Machine-learning estimates, not calculations

When the Hf (0001)–HfC (001) interface is calculated with surrogate r2SCAN+rVV10 (remark: this method has passed no lab check, and failed one on pairs that react), the work of separation is 3.13 J/m².

When Fd-3m PrPt2(111) on Pm-3m TiIr3(111) is calculated with surrogate r2SCAN+rVV10, the work of separation is 4.04 J/m².

When CaPdF6 (01-12) (R-3) covered by Hf3AlN (001) (Cmcm) is calculated with surrogate r2SCAN+rVV10 (remark: this method failed a lab check: work of separation), the work of separation is 6.82 J/m².

We ran surrogate r2SCAN+rVV10 on Pm-3m RuAl(110) on Fm-3m AcH2(111) and found that its work of separation is 2.43 J/m².